Estimates from a network trained on simulations for possibly hypothetical materials (not first-principles results).

When MnV(PO₄)₂ [P2₁/m] is calculated with ML-r2SCAN+U, the log moment slope with log volume is 0.08. We ran ML-r2SCAN on Zn6AuIn [Pm-3] and found that its lowest plasmon is 11.7 eV. When CuAuSi₂Te₄ [P4̄m2] is calculated with ML-r2SCAN+rVV10, the reflectance (dip in reflectance) is 31.3 %. We ran ML-r2SCAN on Sr₂Zn₂₇Au₄ [I4/m] and found that its reflectance (550 nm) is 71.7 %.